Rough figures, taken from calculations and perturbed at random

| compound | system | method | remark | result |
|---|---|---|---|---|
| 4H-SiC | S_C substitutional defect adjacent to the O_C substitutional defect | approximate HSE06 | O_C–S_C(+4) may not be converged | complex binding energy with E_F at the valence band's top -1.95 eV |
| monoclinic ZrO2 | Nb_Zr-V_O pair | approximate HSE06 | - | E(+1/0) − E_VBM 3.44 eV |
| monoclinic HfO2 | nearest-neighbor pair of a missing oxygen atom and an yttrium atom occupying a hafnium site | approximate HSE06 | - | binding energy of the -1 complex 0.21 eV |
| β-Ga2O3 | Ca at a site normally held by Ga paired with the Cl_O substitutional defect at nearest-neighbour distance | approximate HSE06 | - | pair binding energy for a Fermi level at the conduction band's bottom 0.47 eV |